Surrogate-model predictions

When LaRh$_{2}$(111) [Fd-3m] on Au(100) [Fm-3m] is calculated with ML-predicted r2SCAN+rVV10, the work of separation (WoS) is 2.89 J/m².
When TaB(010) [Cmcm] on TeO$_{2}$(110) [P4$_{1}$2$_{1}$2] is calculated with ML-predicted r2SCAN+rVV10 (remark: this method failed a lab check: work of separation), the work of separation (WoS) is 3.72 J/m².
We ran ML-predicted r2SCAN+rVV10 on Cr$_{2}$AlC(0001) [P6$_{3}$/mmc] on SiO$_{2}$(001) [P4$_{1}$2$_{1}$2] (remark: this method failed a lab check: work of separation) and found that its work of separation (WoS) is 2.51 J/m².
We ran ML-predicted r2SCAN+rVV10 on W(110) [Im-3m] on NdZn(100) [Pm-3m] and found that its work of separation (WoS) is 3.61 J/m².
We ran ML-predicted r2SCAN+rVV10 on P63/mmc Mg(0001) on P4/mmm TlAlF4(001) (remark: this method failed a lab check: work of separation) and found that its work of separation (WoS) is 0.14 J/m².
When HfSiS(001) [P4/nmm] on TiW(100) [Fd-3m] [bcc (100)] is calculated with ML-predicted r2SCAN+rVV10, the work of separation (WoS) is 2.13 J/m².
When Nb$_{3}$Au(100) [Pm-3n] on K$_{2}$PdCl$_{4}$(001) [P4/mmm] is calculated with ML-predicted r2SCAN+rVV10 (remark: this method failed a lab check: work of separation), the work of separation (WoS) is 2.13 J/m².
When TaN(100) [Fm-3m] on NiSb$_{2}$(101) [Pnnm] is calculated with ML-predicted r2SCAN+rVV10, the work of separation (WoS) is 1.71 J/m².
When RuAl(110) [Pm-3m] on AgAlTe$_{2}$(101) [I-42d] is calculated with ML-predicted r2SCAN+rVV10 (remark: this method failed a lab check: work of separation), the work of separation (WoS) is 1.69 J/m².
When Hf$_{2}$S(10-12) [P6$_{3}$/mmc] on K$_{2}$PdCl$_{4}$(111) [P4/mmm] is calculated with ML-predicted r2SCAN+rVV10 (remark: this method failed a lab check: work of separation), the work of separation (WoS) is 1.95 J/m².
We ran ML-predicted r2SCAN+rVV10 on W$_{2}$B(101) [I4/mcm] on ZrRu(100) [Pm-3m] and found that its work of separation (WoS) is 5.6 J/m².
We ran ML-predicted r2SCAN+rVV10 on Hf$_{2}$Ge(112) [I4/mcm] on YB$_{12}$(111) [Fm-3m] and found that its work of separation (WoS) is 4.86 J/m².